Estimates, from a fitted model

Columns: ML-estimated modulus of compression [GPa]; ML-estimated thermal conductivity [W/(m K)]; ML-estimated volume per atom [Å³]
Bi3IrRu is 76 1.60 24
ErFe4P12 is 154 7.7 13.8
Al2In2O7Tl2 is 88 2.12 14.9
Ge2P3Pd is 99 7.4 18.9
H9Rb2Re is 14.6 1.65 13.7
Ho2Mn2S7 is 67 1.88 20
As0.88P0.12 is 38.2 4.90 22
Co1.5Ni1.5Ge is 193 16.9 11.3
Bi3Sr5 is 33.5 1.09 38
Tl6O is 28.3 9.8 27
Be2Eu3Se5 is 51 1.74 24
Cs13In8Zn is 8.0 0.445 55
Ga2PbSe1.6O2.4 is 52 1.50 19.2
Gd3MnGe2 is 69 2.35 23
Au5B2Si is 145 23.1 14.4
Co2GeZr is 173 17.7 13.7
Na2O5SiV is 83 2.71 11.9
Cs2ErH6Li is 19.4 1.50 17.6
Nd0.7Sm0.3Re3H6O15 is 32.5 1.47 12.9
Ba3Zr is 12.1 4.36 50
SrCe0.91Nd0.09O2.925 is 111 2.87 15.8
MgSiN1.9O0.1 is 182 15.4 10.7
Co3FeP4 is 191 10.8 11.7
Na1.5Li0.5Te is 23.0 1.65 27
Sm2Mo2S7 (space group Fd-3m) is 94 2.14 20
Cr2Cu3O12Si3 is 149 4.36 10.0
Ag8S5Zn is 61 0.305 19.5
Ba0.92Ni4Sb10.17Sn1.83 is 77 11.0 24
Ba2Sn (space group Fm-3m, no. 225) is 21.7 0.73 44
Tb0.8Mg0.2 is 39.7 7.5 30
CuN is 89 14.0 11.4
As7O11 is 16.1 2.42 16.0